Surrogate-model predictions

crystal & theory & remark & ideal work of separation [J/m2] \\
\hline
Ti9Se2(010) on top of Ag(110) & ML-predicted r2SCAN+rVV10 & - & 1.82 \\
Pd3B(110) on top of CaTi2O4(001) & ML-predicted r2SCAN+rVV10 & - & 2.09 \\
Rb2O(100) on top of NaErS2(0001) & ML-predicted r2SCAN+rVV10 & - & 0.89 \\
LaPt2(100) on top of Ge(110) & ML-predicted r2SCAN+rVV10 & this method failed a lab check: work of separation & 2.3 \\